A fitted model's guesses for possibly hypothetical materials (not calculations)

With ML-r2SCAN meta-GGA, we obtain for Sr2Ba4As3P (R-3, rhombohedral) a bulk modulus of 29.3 GPa.
With ML-r2SCAN meta-GGA, we obtain for the (310) surface plane of GaZn6Sc12 (Im-3, cubic) a WF of 3.47 eV.